According to ML-DFT-r2SCAN, Hf5CoSb3 [P63/mcm] has a resistivity times mean free path of 22 ×10⁻¹⁶ Ω m².
At the ML-DFT-r2SCAN level, Zr12Si2Ge [P4/mmm] shows a resistivity times mean free path of 17 ×10⁻¹⁶ Ω m².
According to ML-DFT-r2SCAN, rhombohedral Cu₄Al₂Sr [R3] has a resistivity times mean free path of 21 ×10⁻¹⁶ Ω m².
At the ML-DFT-r2SCAN level, trigonal Tl₂Pd₂ScLa [P-3m1] shows a resistivity times mean free path of 16 ×10⁻¹⁶ Ω m².
According to ML-DFT-r2SCAN, tetragonal Al₈Au₄BaGe [P4mm] has a resistivity times mean free path of 21 ×10⁻¹⁶ Ω m².
At the ML-DFT-r2SCAN level, hexagonal SnDyLi [P6₃mc] shows a resistivity times mean free path of 63 ×10⁻¹⁶ Ω m².
At the ML-DFT-r2SCAN level, TiSnRu2 [Fm-3m] shows a resistivity times mean free path of 229 ×10⁻¹⁶ Ω m².
At the ML-DFT-r2SCAN level, FePdZn2 [Fm-3m] shows a resistivity times mean free path of 13 ×10⁻¹⁶ Ω m².